Within an ML model of a dielectric-dependent hybrid+SOC, a K0.5Na0.5SbO3/Ca0.5Pb0.5ZrO3 heterostructure on KNbO3(001) (remark: this method failed a lab check) is found to have a VBO (K0.5Na0.5SbO3 relative to Ca0.5Pb0.5ZrO3) of -1.5 eV.
the (10-1) Bi5Sb2Ru3O18 surface in C2/m, #12 was studied in ML-r2SCAN+rVV10, where its E_vac − E_F equals 4.8 eV.
A dilute Ir solute in Re in P63/mmc was studied in ML-DFT (r2SCAN), where its enthalpy of solution from the pure element equals -0.7 eV.
cubic CaS(100) grown on orthorhombic Nb2C(100) was studied in ML-r2SCAN+rVV10 (remark: this method failed a lab check), where its work of interfacial separation equals 1.5 J/m2.
VNi12Al3 in P4/mmm, #123 was studied in ML-DFT (r2SCAN), where its unscreened plasma frequency equals 2.4 eV.
amorphous As9Se91 was studied in an ML model of a learned potential, where its dens. equals 4.1 g/cm³.
Within ML-r2SCAN with HSE06 band edges, PtSi on 4H-SiC(0001) (remark: this method failed a lab check) is found to have an n-type Schottky barrier height of 1.8 eV.
an amorphous SiO2/HfO2 stack with a layer of thorium oxide was studied in ML-DFT (r2SCAN) (remark: a learned potential made the glass; this method failed a lab check; the HfO2 is largely crystalline), where its threshold-voltage change (ΔV_TH) equals -0.41 V.